compound  space group  case  method  remark  result
Ba7Mg(BO3)6  R-3  -  ML-r2SCAN  -  estimated band gap 0.00 eV
Hf6IrIn2  Cmcm  neutral In vacancy, In-rich  ML-r2SCAN  -  defect formation energy 2.82 eV
ScPO4  Cmcm  (130) surface  an ML model of the study of adsorption in HSE06 (starting from r2SCAN's structures)  -  adsorption energy of H by HSE06 1.17 eV
aluminum (001) coating on FeB-type titanium monosilicide (110)  -  -  ML-r2SCAN+rVV10  this method failed a lab check  work of separation 2.23 J/m²
Na5CuTeAs  P-6m2  -  ML-HSEsol  -  energy of formation -0.52 eV per atom
amorphous Sn12Ge8As37Se43 (at.%)  -  -  ML-r2SCAN  a learned potential made the glass  static dielectric constant 16.8
tantalum ruthenium boride (TaRu15B16)  P6/mmm  (10-11) face  ML-r2SCAN  -  surface energy 2.70 J/m²
ML bismuth selenide/tantalum (110) interface  -  -  ML-r2SCAN+rVV10  -  unrelaxed work of separation 5.49 J/m²